Estimates, from a fitted model

# ML-estimated elastic constant c12 [GPa]; ML-estimated melting temperature T_m [K]; ML-estimated formation enthalpy [eV/atom]
HfC0.98B0.02 | 105 4100 -1.1
W0.94Mo0.06N0.94 | 207 2400 -0.28
Al0.06Lu0.94PtSn | 83 1900 -1.1
Cu2Al3Ce | 48.1 1400 -0.44
B2FeO4 | 132 1500 -2.4
Mg0.98I0.02 | 24.0 890 -0.04
Pm-3m Cs0.85K0.15Cl | 9.2 880 -2.3
InIr | 175 1800 -0.20